These calculated values have been blurred a little, so none is exact

approximate HSE06 gives the oxygen vacancy paired with the oxygen vacancy in rock-salt MgO a position of the +2/+1 level above the VBM of 2.65 eV.
approximate HSE06 predicts that a nearest-neighbor pair of P replacing a Si atom and C on the Si site in β-Si3N4 (remark: C_Si–P_Si(-5) can rearrange into a lower defect; C_Si–P_Si(-5) has rearranged away from the named sites; the host may rearrange around C_Si–P_Si(-5); C_Si–P_Si(-5) may not be converged; some electrons of C_Si–P_Si(-5) may be the host's own) has a position of the -3/-5 level above the VBM of 5.37 eV.
approximate HSE06 gives C on As's site next to a vacancy of Ga in zinc-blende GaAs (remark: C_As–v_Ga(0) can rearrange into a lower defect; the host may rearrange around C_As–v_Ga(0); C_As–v_Ga can rearrange into a lower defect) a E(0/-1) − E_VBM of 1.01 eV.
approximate HSE06 predicts that the first-neighbour pair formed by the F_N substitutional defect and substitutional Ge on the Ga site in wurtzite GaN (P63mc) has a ε(+3/+1) referenced to the valence band edge of 1.53 eV.
approximate HSE06 predicts that a nearest-neighbor pair of Si on the C site and Ge at a C site in C (Fd-3m) has a transition level above valence band (+1/0) of 0.98 eV.
approximate HSE06 predicts that the first-neighbour pair formed by the F-on-O substitution and substitutional Y on the Ge site in α-quartz GeO2 (P3121) has a transition level above valence band (+1/0) of 1.36 eV.
approximate HSE06 gives O at a N site beside C in place of one B atom in bulk hexagonal BN a ε(+2/+1) referenced to the valence band edge of 2.26 eV.
approximate HSE06 predicts that B occupying one C site next to Al on the Si sublattice in 3C-SiC (remark: at or just beyond a band edge in HSE06) has a (+1/0) level measured from the valence band maximum of -0.19 eV.